# Machine-learning estimates for real and hypothetical materials (not simulated directly)

Calculations on amorphous YGeTe (atomic ratio Y:Ge:Te = 26:15:59) with ML-r²SCAN+D3 (remark: a learned potential made the glass) yield an estimated E_g (without band tails) of 1.55 eV.
With ML-HSE06, we obtain for amorphous Sb oxynitride with 37% N (remark: a learned potential made the glass) an estimated energy gap including band tails of 2.48 eV.
Calculations on amorphous Sr–Ga–Y–O–N (21 at.% Sr, 15.4 at.% Ga, 10.3 at.% Y, 41.1 at.% O and 12.3 at.% N) with ML-HSE06 (remark: a learned potential made the glass) yield an estimated energy gap including band tails of 3.15 eV.
With ML-r2SCAN, we obtain for amorphous As91La6Al3 oxide (remark: a learned potential made the glass) an estimated energy gap including band tails of 3.24 eV.
Calculations on amorphous GeAsSe (atomic ratio Ge:As:Se = 10:36:54) with ML-r²SCAN+D3 (remark: a learned potential made the glass) yield an estimated E_g (without band tails) of 1.70 eV.
Calculations on amorphous AsSe (atomic ratio As:Se = 45:55) with ML-r²SCAN+D3 (remark: a learned potential made the glass) yield an estimated E_g (without band tails) of 1.67 eV.
With ML-r²SCAN+D3, we obtain for amorphous SiAsSeS (atomic ratio Si:As:Se:S = 5:54:23:18) (remark: a learned potential made the glass) an estimated E_g (without band tails) of 1.66 eV.
With ML-HSE06, we obtain for amorphous Mg–Si–O–N (25.8 at.% Mg, 17.2 at.% Si, 50.8 at.% O and 6.3 at.% N) (remark: a learned potential made the glass) an estimated energy gap including band tails of 4.42 eV.
With ML-HSE06, we obtain for amorphous Si–Al–O–N (22.4 at.% Si, 14.3 at.% Al, 56.9 at.% O and 6.3 at.% N) (remark: a learned potential made the glass) an estimated energy gap including band tails of 4.99 eV.
Calculations on amorphous La19.1Al10.3Si8.8O61.8 with ML-HSE06 (remark: a learned potential made the glass) yield an estimated energy gap including band tails of 5.44 eV.
With ML-HSE06, we obtain for amorphous La25.1Si12.4O62.5 (remark: a learned potential made the glass) an estimated energy gap including band tails of 5.39 eV.
Calculations on amorphous Sb80Ta20 oxynitride with 22% N with ML-HSE06 (remark: a learned potential made the glass) yield an estimated energy gap including band tails of 2.92 eV.